compound	space group	case	functional	remark	acceptor level (0/-1) above E_v [eV]
tetragonal Al2SiTe	#122	Cu substituting for Al	ML-HSE06 hybrid DFT	further charges may be stable	0.5
monoclinic Al4O15Sr6Y2	#5	Cr substituting for Y	ML-DD-RSH-CAM	further charges may be stable	4.8
orthorhombic CuPPtS2	#36	N substituting for S	ML-DD-RSH-CAM	further charges may be stable	0.0
rhombohedral Ba3O6PtZn	#167	N substituting for O	ML-DD-RSH-CAM	further charges may be stable	2.8
monoclinic Al8S7SeTe4	#10	S antisite on the Al site	ML-r2SCAN+rVV10 with HSE06 band edges	further charges may be stable	1.1
tetragonal Ag2WS4 (silver tungsten sulfide)	#121	W vacancy	ML-r2SCAN+rVV10 with HSE06 band edges	further charges may be stable	1.7
monoclinic Ca4LaO(BO3)3 (lanthanum calcium oxyborate)	#8	Li substituting for Ca	ML-HSE06 hybrid DFT	further charges may be stable	0.7
GaVO4	I-4	O vacancy	ML-DD-RSH-CAM	further charges may be stable	6.7
orthorhombic GeOs2Si2	#60	Ge vacancy	ML-HSE06 hybrid DFT	further charges may be stable	0.4
orthorhombic CaP2Sr2	#72	Li substituting for Ca	ML-r2SCAN+rVV10 with HSE06 band edges	further charges may be stable	0.2
TmP5	P21/m	O on P's site	ML-r2SCAN+rVV10 with HSE06 band edges	further charges may be stable; 4f levels left out	0.6
monoclinic BaO10Sc2Si3	#11	Mg substituting for Sc	ML-r2SCAN with HSE06 band edges	further charges may be stable	1.4
tetragonal Ag2MgS4Sn	#82	Ga substituting for Sn	ML-r2SCAN with HSE06 band edges	further charges may be stable	0.3
monoclinic Al4O8Si	#12	Nb substituting for Al	ML-r2SCAN with HSE06 band edges	further charges may be stable	5.7
monoclinic Cd4Ga2KO8Rb	#14	Rb antisite on the Cd site	ML-r2SCAN with HSE06 band edges	further charges may be stable	1.0
rhombohedral CdGa4P4S	#160	N substituting for S	ML-HSE06 hybrid DFT	further charges may be stable	0.0
cubic SiC (silicon carbide)	#216	Be substituting for Si	ML-r2SCAN meta-GGA	further charges may be stable	0.4
triclinic Al5BiHgMg2Te9	#1	Sb substituting for Mg	ML-r2SCAN with HSE06 band edges	further charges may be stable	1.5
Ga2O3	C2/m	Mg on Ga's site	ML-PBE0	further charges may be stable	1.3
tetragonal As4GeMg2Sn	#82	Mn substituting for Sn	ML-r2SCAN+rVV10 with HSE06 band edges	further charges may be stable	0.5
orthorhombic SnO2 (tin dioxide)	#60	Cl substituting for O	ML-r2SCAN with HSE06 band edges	further charges may be stable	3.5
orthorhombic Au2O7Te2	#32	F substituting for O	ML-HSE06 hybrid DFT	further charges may be stable	2.3
orthorhombic As2GaK2Li	#64	K vacancy	ML-r2SCAN+rVV10 with HSE06 band edges	further charges may be stable	0.1
trigonal ZrS2 (zirconium disulfide)	#164	Ni substituting for Zr	ML-HSE06 hybrid DFT	further charges may be stable	0.6
tetragonal CdClPSr	#129	Te substituting for Cd	ML-HSE06 hybrid DFT	further charges may be stable	1.5
monoclinic Cd2As2O7 (cadmium pyroarsenate)	#15	As vacancy	ML-HSE06 hybrid DFT	further charges may be stable	2.3
nowackiite (As4Cu6S12Zn3)	-	Sn substituting for As	ML-r2SCAN with HSE06 band edges	further charges may be stable	0.1
Fr4Rb6Ta5Ni5Se20	P-1	Ta vacancy	ML-HSE06 hybrid DFT	further charges may be stable	1.0
rhombohedral B9MgN	#166	Si substituting for N	ML-r2SCAN with HSE06 band edges	further charges may be stable	2.1
trigonal C2Ga2Mg	#164	native C interstitial	ML-HSE06 hybrid DFT	further charges may be stable	1.2
LuOsH5	Cmcm	B on Lu's site	ML-HSE06 hybrid DFT	further charges may be stable	2.2
Na3SbO3	I-43m	S on Sb's site	ML-r2SCAN with HSE06 band edges	further charges may be stable	3.2